| crystal | method | remark | gate threshold voltage shift [V] |
|---|---|---|---|
| amorphous SiO2/HfO2 gate stack with 75% Li–25% Mg oxide dipole layer | ML-r²SCAN | a learned potential made the glass; this method failed a lab check; the HfO2 is largely crystalline | -0.750 |
| amorphous SiO2/HfO2 gate stack with 75% Ga–25% Mo oxide dipole layer | ML-r²SCAN | a learned potential made the glass; this method failed a lab check; the HfO2 is largely crystalline | 0.092 |
| amorphous SiO2/HfO2 with an oxide layer of 50% In and 50% Ho | ML-r²SCAN | a learned potential made the glass; this method failed a lab check; the HfO2 is largely crystalline | -0.222 |
| amorphous SiO2/HfO2 gate stack with 50% Sm–50% Te oxide dipole layer | ML-r²SCAN | a learned potential made the glass; this method failed a lab check; the HfO2 is largely crystalline | -0.532 |
| amorphous SiO2/HfO2 stack with an oxide layer whose cations are 50% phosphorus and 50% yttrium at a combined areal density of 3.6×10¹⁴ cm⁻² | ML-r²SCAN | a learned potential made the glass; this method failed a lab check; the HfO2 is largely crystalline | -0.332 |
| amorphous SiO2/HfO2 gate stack with 50% Sn–50% Ti oxide dipole layer | ML-r²SCAN | a learned potential made the glass; this method failed a lab check; the HfO2 is largely crystalline | -0.115 |
| amorphous SiO2/HfO2 gate stack with 75% V–25% Mg oxide dipole layer | ML-r²SCAN | a learned potential made the glass; this method failed a lab check; the HfO2 is largely crystalline | -0.198 |
| amorphous SiO2/HfO2 gate stack with 75% B–25% Te oxide dipole layer | ML-r²SCAN | a learned potential made the glass; this method failed a lab check; the HfO2 is largely crystalline | -0.567 |
| amorphous SiO2/HfO2 gate stack with 50% Sn–50% Sr oxide dipole layer | ML-r²SCAN | a learned potential made the glass; this method failed a lab check; the HfO2 is largely crystalline | -0.634 |
| amorphous SiO2/HfO2 gate stack with 75% Ce–25% In oxide dipole layer | ML-r²SCAN | a learned potential made the glass; this method failed a lab check; the HfO2 is largely crystalline | -0.422 |
| amorphous SiO2/HfO2 gate stack with 75% Dy–25% B oxide dipole layer | ML-r²SCAN | a learned potential made the glass; this method failed a lab check; the HfO2 is largely crystalline | -0.310 |
| amorphous SiO2/HfO2 gate stack with 75% Ti–25% Ba oxide dipole layer | ML-r²SCAN | a learned potential made the glass; this method failed a lab check; the HfO2 is largely crystalline | -0.495 |
| amorphous SiO2/HfO2 with an oxide layer of 75% Al and 25% Na | ML-r²SCAN | a learned potential made the glass; this method failed a lab check; the HfO2 is largely crystalline | -0.460 |
| amorphous SiO2/HfO2 with an oxide layer of 50% Gd and 50% Nb, at 3.6×10¹⁴ cations/cm² | ML-r²SCAN | a learned potential made the glass; this method failed a lab check; the HfO2 is largely crystalline | -0.208 |
| amorphous SiO2/HfO2 gate stack with 75% Na–25% Pb oxide dipole layer | ML-r²SCAN | a learned potential made the glass; this method failed a lab check; the HfO2 is largely crystalline | -1.461 |
| amorphous SiO2/HfO2 gate stack with 75% Lu–25% Y oxide dipole layer | ML-r²SCAN | a learned potential made the glass; this method failed a lab check; the HfO2 is largely crystalline | -0.270 |
| amorphous SiO2/HfO2 stack with an oxide layer whose cations are 50% indium and 50% holmium at a combined areal density of 10.9×10¹⁴ cm⁻² | ML-r²SCAN | a learned potential made the glass; this method failed a lab check; the HfO2 is largely crystalline | -0.222 |
| amorphous SiO2/HfO2 with an oxide layer of 75% Pa and 25% B | ML-r²SCAN | a learned potential made the glass; this method failed a lab check; the HfO2 is largely crystalline | -0.235 |
| a-SiO2/a-HfO2 interface with SmO_x interlayer (Sm dose 3.6×10¹⁴ cm⁻²) | ML-r²SCAN | a learned potential made the glass; this method failed a lab check; the HfO2 is largely crystalline | -0.492 |
| amorphous SiO2/HfO2 gate stack with 50% Ga–50% Ti oxide dipole layer | ML-r²SCAN | a learned potential made the glass; this method failed a lab check; the HfO2 is largely crystalline | 0.046 |
| amorphous SiO2/HfO2 gate stack with 50% Th–50% Pa oxide dipole layer | ML-r²SCAN | a learned potential made the glass; this method failed a lab check; the HfO2 is largely crystalline | -0.258 |
| amorphous SiO2/HfO2 gate stack with 50% Li–50% W oxide dipole layer | ML-r²SCAN | a learned potential made the glass; this method failed a lab check; the HfO2 is largely crystalline | -0.651 |
| amorphous SiO2/HfO2 gate stack with 50% U–50% Zr oxide dipole layer | ML-r²SCAN | a learned potential made the glass; this method failed a lab check; the HfO2 is largely crystalline | -0.174 |
| amorphous SiO2/HfO2 gate stack with 50% Ge–50% V oxide dipole layer | ML-r²SCAN | a learned potential made the glass; this method failed a lab check; the HfO2 is largely crystalline | -0.179 |
| amorphous SiO2/HfO2 with an oxide layer of 75% W and 25% Pb | ML-r²SCAN | a learned potential made the glass; this method failed a lab check; the HfO2 is largely crystalline | -0.447 |
| amorphous SiO2/HfO2 with an oxide layer of 75% Mg and 25% Be | ML-r²SCAN | a learned potential made the glass; this method failed a lab check; the HfO2 is largely crystalline | -0.259 |
| amorphous SiO2/HfO2 with an oxide layer of 75% Be and 25% In | ML-r²SCAN | a learned potential made the glass; this method failed a lab check; the HfO2 is largely crystalline | 0.057 |
| amorphous SiO2/HfO2 gate stack with 75% Nd–25% In oxide dipole layer | ML-r²SCAN | a learned potential made the glass; this method failed a lab check; the HfO2 is largely crystalline | -0.490 |
| amorphous SiO2/HfO2 with an oxide layer of 75% Mg and 25% Li | ML-r²SCAN | a learned potential made the glass; this method failed a lab check; the HfO2 is largely crystalline | -0.532 |
| amorphous SiO2/HfO2 with an oxide layer of 75% Zr and 25% La | ML-r²SCAN | a learned potential made the glass; this method failed a lab check; the HfO2 is largely crystalline | -0.257 |
| amorphous SiO2/HfO2 with an oxide layer of 50% Sc and 50% Lu | ML-r²SCAN | a learned potential made the glass; this method failed a lab check; the HfO2 is largely crystalline | -0.183 |
| amorphous SiO2/HfO2 gate stack with 50% Mg–50% Te oxide dipole layer | ML-r²SCAN | a learned potential made the glass; this method failed a lab check; the HfO2 is largely crystalline | -0.524 |